Read every value below as a machine-learned estimate of what the stated method would give, not as a calculation or measurement. Some random noise has been added.

Surrogate r2SCAN dopant segregation energy (positive if the dopant prefers the semiconductor interior to every interface site) for an interface between ScB12 (relaxed from COD 1511397) and Si(001) containing the Se_Si substitutional defect (remark: an idealized interface): -2.7 eV.
For indium at a site normally held by Ge at an interface site in the W2B/Ge(110) stack (remark: an idealized interface), the surrogate r2SCAN best-site segregation energy (interface minus semiconductor interior) is -1.0 eV.
Next is one lithium atom in an interstitial position at the Cu/SiGe(110) interface (remark: an idealized interface), where surrogate r2SCAN puts the solute segregation energy (energy with the dopant at its preferred interface site less that with it in the semiconductor) at about -0.9 eV.
In the surrogate r2SCAN description of an extra tungsten atom between lattice sites at the plane of contact between RhSi and Si(110) (remark: an idealized interface), the segregation energy (best interface site versus semiconductor bulk, negative values favour pile-up) is -1.9 eV.
With surrogate r2SCAN, the dopant segregation energy (positive if the dopant prefers the semiconductor interior to every interface site) for MgIn on Si(001) with an extra hafnium atom between lattice sites at the interface (remark: an idealized interface) is -2.0 eV.
Our surrogate r2SCAN estimate of the dopant segregation energy for an extra iron atom between lattice sites at the buried interface of a-In0.9P0.1O1.6-covered Si(001) (remark: an idealized interface; a learned potential made the glass) is about -0.27 eV.
Surrogate r2SCAN | selenium occupying one Si site at the Si(001) face beneath a layer of ScAs (remark: an idealized interface) | interface segregation energy (referenced to the dopant inside the semiconductor, negative if the best interface site attracts it) | about -1.6 eV
